{"compound": "Sr9Sb5O5", "space_group": "P4/n", "method": "ML-r²SCAN+rVV10", "R at λ = 550 nm [%]": 23}